Machine-learning estimates for possibly hypothetical materials.

Compound  Space group  System  Functional  Remark  Result
titanium trisulfide  P21/m  As at the S position, in the growth that favours it most  ML-r²SCAN+rVV10 with HSE06 band edges  further charges may be stable  midgap formation energy 1.8 eV
Mg2Ni3O8  C2/m  Fe at the Ni position  an ML model of the study of a defect (r²SCAN, against HSE06's band edges)  further charges may be stable  defect formation energy (DFE) with EF at the center of the band gap, under defect-favoring growth conditions 0.1 eV
GeO4Ti  Cmmm  Pd at the Ti position  an ML model of the study of a defect (r²SCAN, against HSE06's band edges)  further charges may be stable  defect formation energy (DFE) with EF at the center of the band gap, under defect-favoring growth conditions 0.9 eV
S8Se6W7  P-62c  Sc at the W position, in the growth that favours it most  ML-r²SCAN with HSE06 band edges  further charges may be stable  midgap formation energy 2.0 eV
Cu2MgS4Zr  I-4  Mg-on-Cu antisite, in the growth that favours it most  ML-r²SCAN+rVV10 with HSE06 band edges  further charges may be stable  midgap formation energy 0.7 eV
Cu3O6Y  P31m  N at the O position  an ML model of the study of a defect (r²SCAN, against HSE06's band edges, with one trapped carrier's self-interaction removed)  further charges may be stable  defect formation energy (DFE) with EF at the center of the band gap, under defect-favoring growth conditions 4.0 eV
Li2N2Ti  Pmma  N vacancy, in the growth that favours it most  ML-r²SCAN with HSE06 band edges  further charges may be stable  midgap formation energy 0.5 eV
Ag2MgSSe3Si  Cm  Er at the Ag position, in the growth that favours it most  ML-r²SCAN with HSE06 band edges  further charges may be stable  midgap formation energy 2.6 eV
MgNb2O4  Pbcm  Mg vacancy, in the growth that favours it most  ML-r²SCAN with HSE06 band edges  further charges may be stable  midgap formation energy -0.2 eV
Ca2O3Sr  P-3m1  N at the O position, in the growth that favours it most  ML-r²SCAN with HSE06 band edges  further charges may be stable  midgap formation energy 1.1 eV
Cd4BeSe5  I-4  N on Se's site, in the growth that favours it most  ML-r²SCAN+rVV10 with HSE06 band edges  further charges may be stable  midgap formation energy 2.9 eV
Gd6H4B2N2SeCl6  C2/c  Sn on Se's site  an ML model of the study of a defect (r²SCAN+rVV10, against HSE06's band edges)  further charges may be stable  defect formation energy (DFE) with EF at the center of the band gap, under defect-favoring growth conditions 2.5 eV
Ba3O9Te2  P63/mmc  La at the Ba position, in the growth that favours it most  ML-r²SCAN with HSE06 band edges  further charges may be stable  midgap formation energy 0.4 eV
Cs3O8P2Y  P21  F at the O position, in the growth that favours it most  ML-r²SCAN with HSE06 band edges  further charges may be stable  midgap formation energy 0.7 eV
Fe2O6W  R3m  W vacancy, in the growth that favours it most  ML-r²SCAN with HSE06 band edges  further charges may be stable  midgap formation energy 6.3 eV
PrRbSe3Zn  Cmcm  P interstitial defect  an ML model of the study of a defect (r²SCAN, against HSE06's band edges)  further charges may be stable  defect formation energy (DFE) with EF at the center of the band gap, under defect-favoring growth conditions 2.1 eV